Formula	Theory	Remark	eWF [eV]
crystalline Al3AuN4 on amorphous Al2O3	ML-r2SCAN	a learned potential made the glass; this method failed a lab check	4.20
Al3Au on amorphous Al2O3	ML-r2SCAN	a learned potential made the glass; this method failed a lab check	3.65
YTi on amorphous Al2O3	ML-r2SCAN	a learned potential made the glass; this method failed a lab check	3.37
crystalline Ni3V/a-HfO2 gate stack	ML-r2SCAN	a learned potential made the glass; this method failed a lab check	4.29
largely disordered CaW/a-HfO2 gate stack	ML-r2SCAN	a learned potential made the glass; this method failed a lab check	3.34
crystalline WRu/a-ZrO2 gate stack	ML-r2SCAN	a learned potential made the glass; this method failed a lab check	4.15
largely disordered Hf3Ba/a-ZrO2 gate stack	ML-r2SCAN	a learned potential made the glass; this method failed a lab check	3.47
Nb3La/a-HfO2 gate stack	ML-r2SCAN	a learned potential made the glass; this method failed a lab check	3.33
Ti3Y/a-HfO2 gate stack	ML-r2SCAN	a learned potential made the glass; this method failed a lab check	3.35
crystalline MoVN2/a-HfO2 gate stack	ML-r2SCAN	a learned potential made the glass; this method failed a lab check	3.99
crystalline WRuN2/a-Al2O3 gate stack	ML-r2SCAN	a learned potential made the glass; this method failed a lab check	4.77
crystalline Rh3Nb on amorphous HfO2	ML-r2SCAN	a learned potential made the glass; this method failed a lab check	4.44
crystalline MoTi/a-Al2O3 gate stack, with 4.5 interfacial O atoms per nm²	ML-r2SCAN	a learned potential made the glass; this method failed a lab check	4.09
crystalline FeSc/a-ZrO2 gate stack, with 2 interfacial O atoms per nm²	ML-r2SCAN	a learned potential made the glass; this method failed a lab check	3.47
IrSc/a-Al2O3 gate stack	ML-r2SCAN	a learned potential made the glass; this method failed a lab check	3.63
crystalline NiLu/a-Al2O3 gate stack, with 4.5 interfacial O atoms per nm²	ML-r2SCAN	a learned potential made the glass; this method failed a lab check	3.37
AgIr/a-HfO2 gate stack	ML-r2SCAN	a learned potential made the glass; this method failed a lab check	4.10
ZrMo/a-HfO2 gate stack	ML-r2SCAN	a learned potential made the glass; this method failed a lab check	3.55
Ag3Sr/a-HfSiO4 gate stack	ML-r2SCAN	a learned potential made the glass; this method failed a lab check	3.67
TiV on amorphous SiO2	ML-r2SCAN	a learned potential made the glass; this method failed a lab check	3.77
crystalline NbPt/a-ZrO2 gate stack, with 4.5 interfacial O atoms per nm²	ML-r2SCAN	a learned potential made the glass; this method failed a lab check	4.25
crystalline VN/a-ZrO2 gate stack, with 7 interfacial O atoms per nm²	ML-r2SCAN	a learned potential made the glass; this method failed a lab check	4.77
crystalline Hf3W on amorphous SiO2	ML-r2SCAN	a learned potential made the glass; this method failed a lab check	3.66
crystalline AgIr/a-ZrO2 gate stack	ML-r2SCAN	a learned potential made the glass; this method failed a lab check	4.53
Zn3Hg/a-Al2O3 gate stack	ML-r2SCAN	a learned potential made the glass; this method failed a lab check	3.88
Be3Sb/a-SiO2 gate stack	ML-r2SCAN	a learned potential made the glass; this method failed a lab check	3.89
Tl3In/a-ZrO2 gate stack, with 7 interfacial O atoms per nm²	ML-r2SCAN	a learned potential made the glass; this method failed a lab check	4.98
Nb3V/a-HfO2 gate stack	ML-r2SCAN	a learned potential made the glass; this method failed a lab check	3.73
crystalline PdRu/a-HfO2 gate stack	ML-r2SCAN	a learned potential made the glass; this method failed a lab check	4.81
crystalline RuN/a-ZrO2 gate stack, with 7 interfacial O atoms per nm²	ML-r2SCAN	a learned potential made the glass; this method failed a lab check	5.50
largely disordered PbTi/a-ZrO2 gate stack	ML-r2SCAN	a learned potential made the glass; this method failed a lab check	3.74
crystalline Ti3TaC4/a-Al2O3 gate stack	ML-r2SCAN	a learned potential made the glass; this method failed a lab check	4.28